A fitted model's guesses for materials that may not exist:

Calculations on Rb$_2$PbMn$_2$Se$_4$ (No. 12) with ML-r2SCAN+rVV10 yield a valence-band separation E$_{v1}$ − E$_{v2}$ of 0.327 eV. Calculations on C24H24I2S2Si2 (P-1) with ML-HSE06 hybrid DFT yield an estimated electronic band gap E$_g$ with SOC included of 1.81 eV. With ML-r2SCAN meta-GGA, we obtain for UO$_2$F$_2$ (No. 62) (300 K) a lattice thermal conductivity κ$_L$ of 2.17 W/(m·K). With ML-r2SCAN meta-GGA, we obtain for Mg3Al4B8O21 (Cc) a vibrational free energy at 100 K of 112.4 meV per atom.